Estimated by a model fitted to DFT

## P63/mmc Ti3Al(0001)/Fm-3m ThO2(110) interface
surrogate r2SCAN+rVV10 results
remark: this method failed a lab check: work of separation
ideal work of separation (W_sep): 1.62 J/m²

## R-3m PtTe(0001)/P-31c Ti6O(0001) interface
surrogate r2SCAN+rVV10 results
ideal work of separation (W_sep): 2.51 J/m²

## I41/amd Sn(110)/Fddd RuAl2(001) interface
surrogate r2SCAN+rVV10 results
remark: this method failed a lab check: work of separation
ideal work of separation (W_sep): 2.05 J/m²

## Sr(111) bonded to TaN-ended ε-Fe2N-type Ta2N(11−21)
surrogate r2SCAN+rVV10 results
remark: this method has passed no lab check, and failed one on pairs that react
separation work: 1.75 J/m²

## P63/mmc Ti(0001)/P4/nmm SnO(001) interface
surrogate r2SCAN+rVV10 results
remark: this method failed a lab check: work of separation
ideal work of separation (W_sep): 1.47 J/m²

## Pbcn V2C(010)/Aea2 Si2CN4(100) interface
surrogate r2SCAN+rVV10 results
remark: this method failed a lab check: work of separation
ideal work of separation (W_sep): 2.59 J/m²

## R3m BaTiO3(11-20)/C2/c SrGa4O7(110) interface
surrogate r2SCAN+rVV10 results
ideal work of separation (W_sep): 1.46 J/m²

## P63/mmc Ru(10-10)/Cmcm CaAg(001) interface
surrogate r2SCAN+rVV10 results
ideal work of separation (W_sep): 2.8 J/m²

## Pmmn TaNi3(100)/P42/mnm MoO2(101) interface
surrogate r2SCAN+rVV10 results
ideal work of separation (W_sep): 3.03 J/m²

## Fm-3m Ag(111)/P-6m2 LiPd(10-11) interface
surrogate r2SCAN+rVV10 results
ideal work of separation (W_sep): 2.28 J/m²

## P63/mmc Ru2B3(10-12)/I4/mmm Pa(110) interface
surrogate r2SCAN+rVV10 results
ideal work of separation (W_sep): 5.03 J/m²

## P4/nmm ThOTe(001)/F-43m CdS(100) interface
surrogate r2SCAN+rVV10 results
ideal work of separation (W_sep): 0.46 J/m²